# Values estimated by a neural network for known or invented materials (not first-principles results)

ML-r²SCAN predicts that LuO8Rh3Tl2 [P63/mmc] has a shear modulus of 32.4 GPa.
ML-r2SCAN+rVV10 predicts that Fe2NaNb5S18 [P1] (T/K = 300) has an isotopically pure lattice thermal conductivity of 2.80 W/(m K).